Machine-learning estimates, not calculations

| Formula | Symmetry | System | Functional | Remark | Result |
|---|---|---|---|---|---|
| GaAs | F-43m | C_As + V_As complex, q = 0, zinc-blende | ML-r2SCAN | - | migration barrier 2.45 eV |
| 4H-SiC | - | interstitial N beside substitutional Mn on the Si sublattice | estimated HSE06 | shallow levels aren't counted | ε(0/-1) above the valence band maximum 1.91 eV |
| tetragonal SrTiO3 | I4/mcm | vacancy of Ti next to interstitial K | estimated HSE06 | - | binding energy with pair and constituents neutral 3.09 eV |
| α-SnO | P4/nmm | nearest-neighbor pair of substitutional beryllium on the tin sublattice and boron replacing a tin atom | surrogate HSE06 | - | energy lowering upon pairing, B_Sn(0) + Be_Sn(0) → B_Sn–Be_Sn(0) 0.39 eV |
| CoSi2 | Fm-3m | Cu_Si-V_Si pair, fluorite-type | ML-estimated r2SCAN | - | migration barrier 1.68 eV |
| wurtzite AlN | - | substitutional C on the N site next to the Sn-on-Al substitution | estimated HSE06 | shallow levels aren't counted | +4/+1 thermodynamic level below the CBM 5.55 eV |
| cubic Sc2O3 | - | nearest-neighbor pair of Y on the Sc site and Se on the O site | ML-predicted HSE06 | shallow levels aren't counted | transition level above valence band (+2/0) 1.7 eV |
| zinc-blende Si0.5Ge0.5 | - | vanadium-on-Si substitution paired with a Sn-on-Ge substitution, an ordered alloy | ML-HSE06 | - | pair binding energy (Sn_Ge^0 + vanadium_Si^+1 ⇌ (Sn_Ge–vanadium_Si)^+1, positive if bound) 0.25 eV |
| alpha-Al2O3 | R-3c | Ta on Al's site next to interstitial F | estimated HSE06 | shallow levels aren't counted | energy of the +1/0 transition above the valence band top 5.1 eV |
| 2H-WSe2 | - | 1NN complex of P on the Se sublattice with C on the Se sublattice | surrogate HSE06 | shallow levels aren't counted | thermodynamic 0/-1 level above the valence band 0.33 eV |
| rock-salt MgO | - | N substituting for O adjacent to interstitial Li | ML-HSE06 | shallow levels aren't counted | ε(+4/+2) referenced to the valence band edge 0.06 eV |
| hafnon (HfSiO4) | - | one Cu atom in place of a host Hf atom directly beside Ga substituting for Si | ML-estimated HSE06 | - | energy gain upon Cu_Hf(-3) + Ga_Si(-1) → Cu_Hf–Ga_Si(-4) -0.83 eV |
| HfO2 | Pca21 | Se on O's site next to interstitial vanadium (V, which isn't a vacancy) | surrogate HSE06 | - | Eb (Fermi level at the host's own trapped hole's level, > 0 is attractive) -2.47 eV |
| HfZrO4 | Pc | nearest-neighbour configuration of Ge occupying one Zr site and interstitial Hf, an ordered alloy | ML-HSE06 | shallow levels aren't counted | ε(+2/0) − E_V 4.14 eV |
| Ge | Fd-3m | 0 state of Ta_int, diamond-cubic | surrogate HSE06 | - | diffusion barrier 1.81 eV |
| InGaZnO4 | P2/m | Si on Zn's site next to Ti on In's site, an ordered alloy | ML-predicted HSE06 | - | binding energy of the pair in charge state +3 -0.47 eV |